Ba2O3In4Sc (space group Imma) was studied in ML-r2SCAN, where its estimated E_gap equals 0.00 eV. Within ML-r2SCAN+rVV10, bilayer NiISe (remark: this method failed a lab check) is found to have a work of separation W_sep of 0.334 J m⁻².